Surrogate-model predictions (not calculations):

According to ML-r2SCAN+rVV10 with HSE06 band edges, C49 ZrSi2(001) deposited on hexagonal PbI2(0001) [4H polytype] (remark: this method failed a lab check) has a Schottky barrier to the conduction band of -0.20 eV.

At the ML-r²SCAN level, ThV2Pt4Se9 (space group P1, triclinic) shows an incompressibility of 68 GPa.

At the ML-r²SCAN level, a dilute Cu solute in Pt (space group Fm-3m) shows a heat of solution ΔH_sol from the pure element of -0.45 eV.

According to ML-r²SCAN, Sr4La2IrPdN2 (space group P4/mmm, tetragonal) has an unscreened plasma frequency of 2.54 eV.

According to ML-r²SCAN, a-Ta2O5–P2O5–SiO2 (58.2 mol% Ta2O5, 23.6 mol% P2O5, 18.2 mol% SiO2) (remark: a learned potential made the glass) has a DC dielectric constant of 12.1.

According to ML-r2SCAN+rVV10, a-Ga2O3-SnO2-In2O3 (molar ratio 34.3:54:11.7) (remark: a learned potential made the glass) has a density (d) of 6.13 g/cc.

At the ML-r²SCAN level, the Ag host with Sn solute at T = 700 K shows a free energy change per solute atom on segregation from the bulk to grain boundaries of -0.14 eV.

At the ML-r2SCAN+rVV10 with HSE06 band edges level, a S-for-P substitution in ordered Sr0.5Ca0.5P (space group P-62m, hexagonal) (remark: further charges may be stable) shows an acceptor ionization energy (0/−) of 0.32 eV.

According to ML-r2SCANh, K4LiTa5O15 (space group Pm, monoclinic) (remark: without LO-TO splitting) has a highest Γ-point phonon frequency of 934 cm^-1.

According to ML-r²SCAN, the CuAg3In (001) surface (space group P-1, triclinic) has a WF of 4.33 eV.

At the ML-r²SCAN level, Ni8In2Bi (space group P4/mmm, tetragonal) shows a shear modulus of 57 GPa.

According to ML-r²SCAN, the YZnGa7Co2C (001) surface (space group I-4m2, tetragonal) has a surface energy per unit area of 1.18 J/m².

According to ML-r2SCAN with HSE06 band edges, an Al vacancy in ZnAlPSe (space group R3m, rhombohedral) (at the chemical potential limit most favorable to the defect) (remark: further charges may be stable) has a ΔHf (EF = E_VBM + Eg/2) of 3.35 eV.

According to ML-HSE, RuSn15Bi8As8 (space group C2) has a predicted bandgap energy of 0.00 eV.

According to ML-r²SCAN, Mo3Os on c-BN(110) has an interfacial energy of 4.01 J/m².

According to ML-r2SCAN+rVV10, a-ZnO–B2O3–SiO2 (55.5 mol% ZnO, 15.6 mol% B2O3, 28.9 mol% SiO2) (remark: a learned potential made the glass) has a density (d) of 3.64 g/cc.

According to ML-r2SCAN+rVV10, a-As16Te33Se51 (at.%) (remark: a learned potential made the glass) has a Young modulus of 16.0 GPa.

At the ML-r²SCAN level, ordered Hf0.5Zr0.5O2 (space group I4_1md, tetragonal) (at 300 kelvin) shows an isotope-pure lattice thermal conductivity (LTC) of 11.2 W m-1 K-1.

According to ML-r2SCAN with HSE06 band edges, a W-for-Ta substitution in aluminum orthotantalate (AlTaO4) (space group C2/m, monoclinic) (remark: further charges may be stable) has an E(+/0) - E_VBM of 3.96 eV.

According to ML-r²SCAN, Sc2Hf5TiN8 (space group P4/mmm, tetragonal) has an enthalpy of formation of -2.01 eV per atom.

At the ML model of a learned potential level, a-Si0.73Al0.22Sr0.05O1.58N0.18 shows a mass per unit volume of 2.52 g/cc.

According to ML-HSE, Br on I's site in Cs2CaI3Br (space group P1) (remark: further charges may be stable) has an E(+/0) - E_VBM of 0.68 eV.

At the ML-HSE06+SOC level, GaAs1−xSbx (x = 0.75)/In0.375Al0.625As0.75P0.25, pseudomorphic on GaAs0.0625Sb0.9375(001) (remark: this method failed a lab check) shows a valence band offset Ev(GaAs0.25Sb0.75) − Ev(In0.375Al0.625As0.75P0.25) of 0.69 eV.

At the ML-r2SCANh level, InFe7O12 (space group P-1, triclinic) shows an enthalpy of formation of -1.76 eV per atom.

According to ML-r²SCAN, Ba4Mg5Ag4Sn4Ir (space group P2/c, monoclinic) has an unscreened plasma frequency of 2.48 eV.

At the ML-HSE level, a S-for-N substitution in MgAl3GeN5 (space group Pm, monoclinic) (remark: further charges may be stable) shows an E(+/0) - E_VBM of 4.18 eV.

According to ML-r2SCAN+rVV10, a-Ga2O3-In2O3-SnO2 (molar ratio 36.3:25:38.7) (remark: a learned potential made the glass) has a formation energy per atom of -1.87 eV per atom.

At the ML-HSE level, Cs4Pa3UN12 (space group Im-3m) shows a predicted bandgap energy of 1.46 eV.

According to ML-r2SCAN with HSE06's shift, a-Ge25Te48Se27 (at.%) (remark: a learned potential made the glass; this method failed a lab check) has a predicted E_Tauc of 0.85 eV.

According to ML-r2SCAN+rVV10, amorphous Ge35As18Te47 (remark: a learned potential made the glass) has a formation energy per atom of 0.07 eV per atom.

At the ML-r2SCAN+rVV10 level, the NaGe(H2O)2 bilayer (remark: this method failed a lab check) shows a work of separation of 0.376 J/m².

At the ML-r2SCAN+rVV10 level, a-Hf0.44La0.32Si0.24O0.94N0.6 (remark: a learned potential made the glass) shows a density (d) of 7.10 g/cc.